indium gallium nitride InGa3N4 [Cm], Mg_Ga center / ML-HSE06 (remark: further charges may be stable) / E(0/-) - E_VBM 0.1 eV
CdS [Fm-3m], Ge on Cd's site / ML-HSE06 (remark: further charges may be stable) / E(0/-) - E_VBM 1.5 eV
titanium iridium bismuth arsenide Ti2Ir2BiAs [Pm], C_As center / ML-HSE06 (remark: further charges may be stable) / E(0/-) - E_VBM 0.2 eV
ZnBeGe2N4 [I-4], C_N center / ML-DD-RSH-CAM (remark: further charges may be stable) / E(0/-) - E_VBM 1.9 eV
CuInGeSe4 [I-4], Al on Ge's site / ML-r²SCAN+rVV10 with HSE06 band edges (remark: further charges may be stable) / E(0/-) - E_VBM 0.1 eV
wurtz-stannite Cu2ZnSiS4, Al_Si center / ML-HSE06 (remark: further charges may be stable) / E(0/-) - E_VBM 0.1 eV
titanium chromium oxide Ti2Cr3O13 [P-3], As_Cr center / ML-DD-RSH-CAM (remark: further charges may be stable) / E(0/-) - E_VBM 2.2 eV
mercury cadmium telluride HgCd2Te3 [Cmc2_1], Li_Hg center / ML-HSE06 (remark: further charges may be stable) / E(0/-) - E_VBM 0.0 eV
AlBO3 [R-3c], Cr_Al center / ML-r²SCAN with HSE06 band edges (remark: further charges may be stable) / E(0/-) - E_VBM 6.2 eV
calcium strontium fluoride CaSr3F8 [Pm-3m], S_F center / ML-HSE06 (remark: further charges may be stable) / E(0/-) - E_VBM 4.9 eV
copper titanium oxide Cu6TiO8 [I422], Ni_Cu center / ML-r²SCAN with HSE06 band edges (remark: further charges may be stable) / E(0/-) - E_VBM 2.1 eV
calcium bismuth phosphide Ca3BiP [R-3c], Te_Bi center / ML-HSE06 (remark: further charges may be stable) / E(0/-) - E_VBM 1.5 eV